Estimates, from a fitted model

For each compound: ML-estimated band gap E_g [electron volts]; ML-estimated volume per atom [Å³]; ML-estimated thermal conductivity [W/(m K)]; ML-estimated modulus of compression [gigapascals]; ML-estimated Debye temperature θ_D [K]
Li1.9Cs0.1ZnGeSe4: 2.1, 24, 2.23, 39.1, 245
LiPrSi0.95Ge0.05Te4: 1.1, 30, 0.81, 28.4, 174
KNa3S2: 2.9, 25, 3.63, 27.6, 331
Zn2Hg2GeSe6: 1.5, 25, 0.79, 42.3, 192
Sr0.1Zn0.9O: 3.2, 12.6, 6.5, 128, 391
Rb2TlTbCl6: 4.4, 34, 0.53, 17.6, 147
Cu1.005K1.005Zn1.03Sn0.98Se4: 1.3, 27, 0.89, 30.7, 198
Rb2AgCl3: 4.5, 31, 0.58, 20.2, 163
Zn0.8In0.2S: 3.1, 21, 4.15, 67, 308
ZrTeO (P4/nmm, no. 129): 1.2, 20, 4.71, 42.1, 253
Nb11Cu1.5Ti0.5F30: 1.6, 13.4, 2.11, 61, 336
As4Se10: 1.8, 27, 1.33, 13.6, 159
Ta3PO7: 2.4, 12.7, 2.27, 164, 398
RbB5BaO9: 4.3, 12.8, 2.60, 36.7, 355
Nb2W2O11 (R-3m, no. 166): 3.2, 15.5, 3.31, 48.2, 291
LaMnAsS (P4/nmm, no. 129): 0.9, 23, 3.39, 58, 255
CsTbZnSe0.24S2.76: 3.0, 27, 1.01, 32.9, 221
Pr0.02Ce0.98In3S6: 1.1, 23, 0.99, 63, 266
La2N0.8P0.2Cl3: 3.7, 25, 1.39, 51, 243
Ba2GeSe3.42Te0.58: 1.8, 31, 0.74, 30.8, 177
Ca1.95Sr0.05RuO4: 1.0, 12.7, 3.57, 128, 399
NaSiAsS4: 2.7, 23, 1.22, 19.7, 239
Ag2Hg7P8Cl6: 1.7, 23, 0.72, 39.4, 176
In2La3Se7I: 1.8, 28, 0.61, 50.1, 208